Learned estimates of DFT results for possibly hypothetical materials (not calculations).

Within ML-r2SCAN meta-GGA, W2HfMg4O12 (R-3) is found to have a predicted energy band gap of 3.52 eV.
MoTl5Mn3Sr3Cl21 (Cc) was studied in ML-r2SCAN+U, where its predicted energy band gap equals 2.43 eV.
NbCo2N2 (C2/m) was studied in ML-r2SCAN+rVV10, where its predicted energy band gap equals 0.00 eV.
Within ML-r2SCAN+rVV10, Pt5TaPoSe (Cmcm) is found to have a predicted energy band gap of 0.00 eV.
Within ML-optB86b-vdW, Ga6SbIO14F2 (P1) is found to have a predicted energy band gap of 0.68 eV.
Within ML-r2SCAN+U, CrMnCa2Se4O16 (P-1) is found to have a predicted energy band gap of 2.47 eV.
H6OF4 (P-1) was studied in ML-r2SCAN+rVV10, where its predicted energy band gap equals 7.63 eV.
Within ML-r2SCAN+rVV10, Al2Sr2Se5 (P2_1/c) is found to have a predicted energy band gap of 2.95 eV.
Within ML-r2SCAN meta-GGA, CrAlS4F (C2/m) is found to have a predicted energy band gap of 0.04 eV.
Within ML-DFT (PBEsol), Ag14ZnSc9Ge7 (Fm-3m) is found to have a predicted energy band gap of 0.00 eV.
Within ML-r2SCAN meta-GGA, AuPd2IrBa6 (R3) is found to have a predicted energy band gap of 0.00 eV.
Zr6LaBaGe6C4 (Pm) was studied in ML-r2SCAN meta-GGA, where its predicted energy band gap equals 0.00 eV.